Estimates, from a fitted model

IIRC the ML-estimated refractive index of BaO₆Si₂Sr is around 1.72. IIRC the ML-estimated refractive index of Cs₈F₆O₂Pd (#225) is around 1.64. IIRC the ML-estimated refractive index of Cd₀.₉₇Mg₀.₀₁₄Fe₀.₀₀₉₇Cu₀.₀₀₀₃Ca₀.₀₀₆CO₃ is around 1.74.